Surrogate-model predictions

| Crystal | Space group | System | Method | E_bind (As(O)³⁺ + Oᵢ⁰ ⇌ (As(O)-Oᵢ)³⁺, isolated defects minus complex) [eV] |
|---|---|---|---|---|
| o-hafnium dioxide | Pca2₁ | complex formed by an arsenic dopant on an oxygen site and a native oxygen interstitial | surrogate HSE06 | 3.6 |